These calculated values have been blurred a little, so none is exact

α-quartz SiO2, Al_Si-K_i pair; approximate HSE06; transition level above valence band (+1/0): 0.78 eV